Calculated results with some random noise added

* tetragonal SrTiO3 (space group I4/mcm), nearest-neighbor pair of Sc substituting for Ti and substitutional La on the Sr sublattice: approximate HSE06 (remark: sensitive to the host's soft mode; the perfect host can distort, which the reference lacks) binding energy (Fermi level at the conduction band's bottom) -0.21 eV
* zinc-blende InP (space group F-43m), O on P's site next to a vacancy of P: approximate HSE06 (remark: the host may rearrange around O_P–v_P(0)) energy gain upon O_P(+1) + v_P(-1) → O_P–v_P(0) 1.02 eV
* cubic Sc2O3 (space group Ia-3), Si_Sc-V_Sc pair: approximate HSE06 binding energy with pair and constituents neutral 4.81 eV
* monoclinic HfO2, nearest-neighbor pair of Si at a Hf site and S at an O site: approximate HSE06 (remark: the host may rearrange around S_O–Si_Hf(+8); S_O–Si_Hf(+8) may not be converged; S_O(+8) may not be converged; a level of S_O–Si_Hf may be missing) binding energy (positive if they attract) (Fermi level at the host's own trapped hole's level) 2.86 eV